# Properties predicted by machine learning for possibly hypothetical materials

## melt-quenched amorphous Ga<sub>2</sub>O<sub>3</sub>-SiO<sub>2</sub> (48.1 mol% Ga<sub>2</sub>O<sub>3</sub>, balance SiO<sub>2</sub>)
ML-r²SCAN+rVV10 results
remark: a learned potential made the glass
density (d): 3.9 g/cm^3

## amorphous Ta65K8Se27
ML-r²SCAN+rVV10 results
remark: a learned potential made the glass
density (d): 11.2 g/cm^3

## melt-quenched amorphous As<sub>17</sub>Sb<sub>38</sub>Te<sub>45</sub>
ML-r²SCAN+rVV10 results
remark: a learned potential made the glass
density (d): 5.8 g/cm^3

## amorphous In79Ba14Si7 oxide
ML-r²SCAN+rVV10 results
remark: a learned potential made the glass
density (d): 6.3 g/cm^3

## melt-quenched amorphous Al<sub>2</sub>O<sub>3</sub>/Ta<sub>2</sub>O<sub>5</sub>-doped ZrO<sub>2</sub> (13.2 mol% Al<sub>2</sub>O<sub>3</sub> and 6.6 mol% Ta<sub>2</sub>O<sub>5</sub>)
ML-r²SCAN+rVV10 results
remark: a learned potential made the glass
density (d): 5.5 g/cm^3

## a-Fe<sub>15</sub>Na<sub>24</sub>Si<sub>19</sub>Ti<sub>42</sub>
ML-r2SCAN results
remark: a learned potential made the glass
density (d): 3.5 g/cm^3

## melt-quenched amorphous Ge<sub>45</sub>Lu<sub>55</sub>
ML-r²SCAN+rVV10 results
remark: a learned potential made the glass
density (d): 10.0 g/cm^3

## melt-quenched amorphous Ga<sub>31</sub>In<sub>5</sub>S<sub>64</sub>
ML-r²SCAN+rVV10 results
remark: a learned potential made the glass
density (d): 3.3 g/cm^3

## melt-quenched amorphous B<sub>81</sub>P<sub>12</sub>Zr<sub>7</sub>
ML-r2SCAN results
remark: a learned potential made the glass
density (d): 4.7 g/cm^3

## melt-quenched amorphous Al<sub>0.55</sub>Si<sub>0.45</sub>O<sub>x</sub>N<sub>y</sub> (N/(N+O) = 0.33)
ML-r²SCAN+rVV10 results
remark: a learned potential made the glass
density (d): 2.9 g/cm^3

## amorphous Sn14As11Se75
ML-r²SCAN+rVV10 results
remark: a learned potential made the glass
density (d): 4.6 g/cm^3

## amorphous Ge31As15Se54
ML-r²SCAN+rVV10 results
remark: a learned potential made the glass
density (d): 4.4 g/cm^3

## melt-quenched amorphous ZnO-Al<sub>2</sub>O<sub>3</sub> (27.4 mol% Al<sub>2</sub>O<sub>3</sub>, balance ZnO)
ML-r²SCAN+rVV10 results
remark: a learned potential made the glass
density (d): 4.3 g/cm^3

## melt-quenched amorphous Ga<sub>0.92</sub>Sn<sub>0.08</sub>O<sub>1.54</sub>
ML-r²SCAN+rVV10 results
remark: a learned potential made the glass
density (d): 5.4 g/cm^3

## amorphous S56Se44
ML-r²SCAN+rVV10 results
remark: a learned potential made the glass
density (d): 3.0 g/cm^3

## melt-quenched amorphous Si<sub>0.67</sub>Ba<sub>0.33</sub>O<sub>x</sub>N<sub>y</sub> (N/(N+O) = 0.21)
ML-r²SCAN+rVV10 results
remark: a learned potential made the glass
density (d): 3.8 g/cm^3